GaAg₇ (Fm-3m) / ML-r2SCAN / B: 101 GPa